# Estimates from a network trained on simulations for possibly hypothetical materials (not calculations)

[ML-r2SCAN+rVV10] amorphous Hf64Ti19Zr17 oxide (remark: a learned potential made the glass): density = 7.85 g/cm³